Approximate values from a learned model for materials that may not exist (not first-principles results):

With ML-r2SCAN with HSE06's shift, we obtain for glassy AlSiON (37.8 at.% Al, 4.7 at.% Si, 40.2 at.% O and 17.2 at.% N) (remark: a learned potential made the glass; this method failed a lab check) an estimated Tauc gap of 4.78 eV.

Calculations on glassy Ge-S-Se-Te (20 at.% S, 16 at.% Se and 14 at.% Te, balance Ge) with ML-r2SCAN with HSE06's shift (remark: a learned potential made the glass; this method failed a lab check) yield an estimated Tauc gap of 0.66 eV.

Calculations on glassy boron lead niobium tungsten oxide (B0.66Pb0.21Nb0.07W0.06O1.555) with ML-r2SCAN with HSE06's shift (remark: a learned potential made the glass; this method failed a lab check) yield an estimated Tauc gap of 4.29 eV.

With ML-r2SCAN with HSE06's shift, we obtain for glassy Se-S-As (25 at.% S and 16 at.% As, balance Se) (remark: a learned potential made the glass; this method failed a lab check) an estimated Tauc gap of 1.69 eV.

Calculations on amorphous Zn57Sb32W11 oxide with ML-r2SCAN with HSE06's shift (remark: a learned potential made the glass; this method failed a lab check) yield an estimated Tauc gap of 3.25 eV.

With ML-r2SCAN with HSE06's shift, we obtain for glassy Nb-Ba-O (cation ratio Nb:Ba = 78:22) (remark: a learned potential made the glass; this method failed a lab check) an estimated Tauc gap of 4.35 eV.

With ML-r2SCAN with HSE06's shift, we obtain for amorphous Te82Nb10Ti8 oxide (remark: a learned potential made the glass; this method failed a lab check) an estimated Tauc gap of 3.54 eV.

Calculations on glassy GaSiNbON (16.5 at.% Ga, 15.3 at.% Si, 6.5 at.% Nb, 42 at.% O and 19.7 at.% N) with ML-r2SCAN with HSE06's shift (remark: a learned potential made the glass; this method failed a lab check) yield an estimated Tauc gap of 3.62 eV.

With ML-r2SCAN with HSE06's shift, we obtain for amorphous Al74Y13La13 oxynitride with 47% N (remark: a learned potential made the glass; this method failed a lab check) an estimated Tauc gap of 4.14 eV.

Calculations on amorphous Ir53B32P15 oxide with ML-r2SCAN with HSE06's shift (remark: a learned potential made the glass; this method failed a lab check) yield an estimated Tauc gap of 3.99 eV.

With ML-r2SCAN with HSE06's shift, we obtain for glassy AlBSiON (17.5 at.% Al, 12.8 at.% B, 8.6 at.% Si, 58 at.% O and 3.1 at.% N) (remark: a learned potential made the glass; this method failed a lab check) an estimated Tauc gap of 6.35 eV.

Calculations on amorphous Ga13Te87 with ML-r2SCAN with HSE06's shift (remark: a learned potential made the glass; this method failed a lab check) yield an estimated Tauc gap of 0.58 eV.

Calculations on glassy aluminum lanthanum titanium oxide (Al0.52La0.29Ti0.19O1.595) with ML-r2SCAN with HSE06's shift (remark: a learned potential made the glass; this method failed a lab check) yield an estimated Tauc gap of 4.65 eV.

With ML-r2SCAN with HSE06's shift, we obtain for glassy Se-Ge-Te (23 at.% Ge and 13 at.% Te, balance Se) (remark: a learned potential made the glass; this method failed a lab check) an estimated Tauc gap of 1.45 eV.

With ML-r2SCAN with HSE06's shift, we obtain for glassy Ag-Sb-Se-Ge (24 at.% Sb, 11 at.% Se and 8 at.% Ge, balance Ag) (remark: a learned potential made the glass; this method failed a lab check) an estimated Tauc gap of 0.85 eV.

With ML-r2SCAN with HSE06's shift, we obtain for glassy tellurium sodium oxide (Te0.56Na0.44O1.34) (remark: a learned potential made the glass; this method failed a lab check) an estimated Tauc gap of 3.68 eV.

With ML-r2SCAN with HSE06's shift, we obtain for amorphous Cu35Si30Ba19Zr16 oxynitride with 29% N (remark: a learned potential made the glass; this method failed a lab check) an estimated Tauc gap of 3.49 eV.

With ML-r2SCAN with HSE06's shift, we obtain for amorphous Hf85Ti9La6 oxide (remark: a learned potential made the glass; this method failed a lab check) an estimated Tauc gap of 4.49 eV.

Calculations on glassy Ti/Hf-doped ZrO2 (18 cation % Ti and 3 cation % Hf) with ML-r2SCAN with HSE06's shift (remark: a learned potential made the glass; this method failed a lab check) yield an estimated Tauc gap of 4.44 eV.

Calculations on glassy zinc lanthanum oxide (Zn0.66La0.34O1.17) with ML-r2SCAN with HSE06's shift (remark: a learned potential made the glass; this method failed a lab check) yield an estimated Tauc gap of 3.33 eV.

Calculations on amorphous Ta52Si28La13Hf7 oxide with ML-r2SCAN with HSE06's shift (remark: a learned potential made the glass; this method failed a lab check) yield an estimated Tauc gap of 4.99 eV.

With ML-r2SCAN with HSE06's shift, we obtain for glassy SiAlON (32.2 at.% Si, 6.6 at.% Al, 34.9 at.% O and 26.3 at.% N) (remark: a learned potential made the glass; this method failed a lab check) an estimated Tauc gap of 5.34 eV.

Calculations on amorphous Ge27As35Se38 with ML-r2SCAN with HSE06's shift (remark: a learned potential made the glass; this method failed a lab check) yield an estimated Tauc gap of 1.08 eV.

Calculations on glassy Ge-Se-Si (24 at.% Se and 9 at.% Si, balance Ge) with ML-r2SCAN with HSE06's shift (remark: a learned potential made the glass; this method failed a lab check) yield an estimated Tauc gap of 0.58 eV.